These calculated values have been blurred a little, so none is exact

[approximate DFT-HSE06] m-zirconium dioxide, Al–C defect pair (Al_{Zr}–C_{O}) (remark: the host may rearrange around C_O(+4)): complex binding energy for Al_{Zr}′ + C_{O}^{••••} → (Al_{Zr}-C_{O})^{•••} (> 0 is attractive) = 3.48 eV
[approximate DFT-HSE06] theta-aluminum oxide, Si–Si defect pair (Si_{Al}–Si_{Al}): complex binding energy for Si_{Al}^{•} + Si_{Al}^{•} → (Si_{Al}-Si_{Al})^{••} (> 0 is attractive) = 0.01 eV
[approximate DFT-HSE06] beta-Ga2O3 (C2/m), Be on Ga's site next to a vacancy of Ga (remark: Be_Ga–v_Ga(-4) may not be converged; Be_Ga–v_Ga can rearrange into a lower defect; v_Ga can rearrange into a lower defect): complex binding energy for Be_{Ga}′ + V_{Ga}′′′ → (Be_{Ga}-V_{Ga})′′′′ (> 0 is attractive) = -0.75 eV
[approximate DFT-HSE06] alpha-gallium nitride, S–Sc defect pair (S_{N}–Sc_{Ga}): complex binding energy for S_{N}^{•} + Sc_{Ga}^{×} → (S_{N}-Sc_{Ga})^{•} (> 0 is attractive) = 0.08 eV
[approximate DFT-HSE06] monoclinic HfO2 (P21/c), Sc on Hf's site next to Sr on Hf's site: complex binding energy for Fermi energy at the conduction band edge (> 0 is attractive) = -0.26 eV